Approximate values from a learned model for materials that may not exist (not calculations)

ML-hybrid DFT (HSE06) gives hexagonal Na$_{6}$ZnCu$_{2}$Ag$_{3}$H$_{12}$ (P6$_{3}$/m) an estimated VBM–CBM gap of 0.00 eV.
ML-hybrid DFT (HSE06) gives tetragonal RbNa(OH)$_{2}$ (I4/mcm) an estimated VBM–CBM gap of 5.43 eV.
ML-DD-RSH-CAM with spin-orbit coupling predicts that monoclinic SrAlSiAs$_{3}$ (Cc) has an estimated VBM–CBM gap of 1.49 eV.
ML-hybrid DFT (HSE06) predicts that Cs2NbSeBr5 (I4mm) has an estimated VBM–CBM gap of 2.11 eV.